# A fitted model's guesses for real and hypothetical materials

[ML-r2SCAN+rVV10] BaSe2 (I41/amd), T/K = 300: κL (isotopically pure) = 1.6 W/mK